Estimates, from a fitted model

Columns: ML-estimated highest phonon frequency [cm⁻¹]; ML-estimated average volume per atom [Å³]
cesium rubidium platinum carbide (Cs₀.₅Rb₁.₅PtC₂): 1857, 26.9
orthorhombic gadolinium antimonide (GdSb₂) (Cmce, #64): 171, 27.5
As₃Nb₄O₂₅P₃: 1172, 13.78
tetragonal erbium europium vanadium oxide (Er₀.₉₉₅Eu₀.₀₀₅VO₄) (I4₁/amd, #141): 895, 13.13
Ca4Sb2O9: 713, 12.98
Li₂As₄Pd₃O₁₄: 905, 12.72
Ag₂Sb₄Se₄O₁₉: 909, 14.15
terbium tantalum niobium sulfide (Tb₃Ta₀.₈Nb₀.₂S₇): 416, 20.9